Estimates for ideal, clean interfaces

formula & functional & remark & work of separation [J/m²] \\
\hline
TiAl(101)/PbF$_2$(111) & estimated r²SCAN+rVV10 & this method failed a lab check: a work of adhesion's change between two substrates & 1.32 \\
P21/m HfSe3(001) on I41/a SrZnF4(001) & estimated r²SCAN+rVV10 & - & 0.26 \\
Hf$_5$Si$_3$(10$\bar{1}$0)/Rb$_2$Se(110) interface & estimated r²SCAN+rVV10 & this method failed a lab check: work of separation & 1.06 \\
Gd$_2$BiO$_2$(001)/Pd$_4$S(001) interface & estimated r²SCAN+rVV10 & - & 3.42 \\
ZrTe(10$\bar{1}$0)/Gd$_3$NbO$_7$(010) interface & estimated r²SCAN+rVV10 & this method failed a lab check: work of separation & 0.83 \\
LaSF(001)/LiF(100) interface & estimated r²SCAN+rVV10 & - & 0.25 \\
CoSi(100)/Ba$_2$ZnSb$_2$(010) interface & estimated r²SCAN+rVV10 & this method failed a lab check: work of separation & 1.15 \\
Hf$_3$AlN(010)/TaN(11$\bar{2}$0) [P$\bar{6}$m2] interface & estimated r²SCAN+rVV10 & - & 4.03 \\
tetragonal YSi$_2$(103)/Ta$_2$Se(001) interface & estimated r²SCAN+rVV10 & - & 0.47 \\
SrMg(110)/Sm$_2$O$_2$Te(103) interface & estimated r²SCAN+rVV10 & this method failed a lab check: work of separation & 1.08 \\
P-3m1 NiTe2(0001) on P21/m TaS3(10-1) & estimated r²SCAN+rVV10 & - & 0.27 \\
RuAl(110)/V-ended SrVO$_3$(001) & estimated r²SCAN+rVV10 & this method has passed no lab check, and failed one on pairs that react & 1.92 \\
Pm-3m HoRh(100) on Pnma TiSi(110) & estimated r²SCAN+rVV10 & - & 4.11 \\
Au(001)/Nb-ended NbB$_2$(0001) & estimated r²SCAN+rVV10 & this method has passed no lab check, and failed one on pairs that react & 4.31 \\
InGaSb$_2$(100) [zincblende (110)]/TiO$_2$(110) [P4$_2$/mnm] interface & estimated r²SCAN+rVV10 & - & 0.63 \\
SrZnO$_2$(101)/BaZnOS(110) interface & estimated r²SCAN+rVV10 & - & 1.36 \\
Pt$_2$B(0001)/Bi$_2$O$_2$Te(101) interface & estimated r²SCAN+rVV10 & this method failed a lab check: work of separation & 1.61 \\
Dy(10$\bar{1}$1)/TiSi(001) interface & estimated r²SCAN+rVV10 & - & 2.93 \\
TiSi$_2$(001) [Fddd]/PbI$_2$(0001) interface & estimated r²SCAN+rVV10 & this method failed a lab check: work of separation & 0.58 \\
SrNb$_6$O$_{16}$(010)/Tb$_2$O$_2$Te(102) interface & estimated r²SCAN+rVV10 & - & 1.72 \\
Pd(111) on Li-ended LiAlO2(101) (γ-LiAlO2 structure) & estimated r²SCAN+rVV10 & this method failed a lab check: a work of adhesion's change between two substrates & 0.77 \\
P4/nmm BaHBr(001) on Fm-3m BaSe(100) & estimated r²SCAN+rVV10 & - & 0.54 \\
Na(110)/polar orthorhombic hafnia-type HfO$_2$(100) & estimated r²SCAN+rVV10 & this method failed a lab check: a work of adhesion's change between two substrates & 0.9 \\
Ni(001) on WSi2(110) (molybdenum disilicide structure) & estimated r²SCAN+rVV10 & this method has passed no lab check, and failed one on pairs that react & 4.69 \\